Surrogate-model predictions

{"formula": "α-Al2O3", "sg": "R-3c, #167", "case": "arsenic-on-aluminum substitution paired with a silver-on-aluminum substitution", "xc": "estimated HSE06", "complex binding energy for p-type limit, E_F = E_v (isolated defects minus complex) [eV]": -0.28}
{"formula": "m-HfO2", "case": "nickel interstitial paired with a titanium-on-hafnium substitution", "xc": "surrogate HSE06", "complex binding energy for neutral defects (isolated defects minus complex) [eV]": 0.58}
{"formula": "wurtzite GaN", "sg": "P63mc", "case": "Hf on Ga's site next to Li on Ga's site", "xc": "ML-HSE06", "remark": "shallow levels aren't counted", "(+/0) charge transition level above the VBM [eV]": 0.13}
{"formula": "GaAs", "case": "diffusion of interstitial palladium, neutral", "xc": "ML-estimated HSE06", "migration barrier [eV]": 0.35}
{"formula": "SiC", "sg": "F-43m, #216", "case": "migration of the Hf_Si–V_Si pair, 3C, -1 charge state", "xc": "ML-HSE06", "migration barrier [eV]": 4.4}
{"formula": "alpha-quartz GeO2", "sg": "P3121, #152", "case": "phosphorus-on-oxygen substitution paired with a chlorine-on-oxygen substitution", "xc": "ML-predicted HSE06", "complex binding energy for Cl_O[+] + P_O[+] -> (Cl_O-P_O)[2+] (isolated defects minus complex) [eV]": -0.2}
{"formula": "bixbyite In2O3", "case": "chlorine-on-oxygen substitution paired with a carbon-on-indium substitution", "xc": "ML-HSE06", "complex binding energy for C_In[+] + Cl_O[+] + 2 e⁻ -> (C_In-Cl_O)[0] (isolated defects minus complex) [eV]": 0.87}
{"formula": "α-quartz SiO2", "case": "copper-on-silicon substitution paired with a boron-on-silicon substitution", "xc": "surrogate HSE06", "complex binding energy for B_Si[-] + Cu_Si[2-] -> (B_Si-Cu_Si)[3-] (isolated defects minus complex) [eV]": -0.99}
{"formula": "Si3N4", "sg": "P63/m, #176", "case": "migration of the C_N–V_N pair, β-phase, -2 charge state", "xc": "ML-estimated r2SCAN", "migration barrier [eV]": 4.52}
{"formula": "ZrO2", "sg": "P42/nmc", "case": "Mn migration by the interstitial mechanism, tetragonal, charge +4", "xc": "ML-r2SCAN", "migration barrier [eV]": 2.38}
{"formula": "beta-Ga2O3", "case": "sodium interstitial paired with antisite oxygen on the gallium sublattice", "xc": "ML-estimated HSE06", "complex binding energy for O_Ga[0] + Na_i[+] -> (O_Ga-Na_i)[+] (isolated defects minus complex) [eV]": 1}